Calculated results with some random noise added

According to approximate HSE06, Al on Hf's site next to La on Hf's site in monoclinic HfO2 [P21/c] has an Eb (EF = Ev + Eg/2, positive means attraction) of 0.31 eV.

According to approximate HSE06, the As_Si-Si_i associate in elemental silicon-I (remark: As_Si–Si_i(-1) has rearranged away from the named sites) has an Eb (As_Si^{+} + Si_i^{-} + e⁻ -> (As_Si-Si_i)^{-}, positive means attraction) of 1.56 eV.

According to approximate HSE06, the Mg_Al-Va_Al associate in corundum (aluminum(III) oxide) (remark: Mg_Al–v_Al can rearrange into a lower defect; v_Al can rearrange into a lower defect) has an Eb (Mg_Al^{-} + Va_Al^{-} -> (Mg_Al-Va_Al)^{2-}, positive means attraction) of 0.04 eV.